{"formula": "Ti₂HfRb₄Cs₂Se₉", "sg": "P4₂/mnm", "xc": "ML-r2SCAN+rVV10", "stiffness matrix element C66 [GPa]": 8}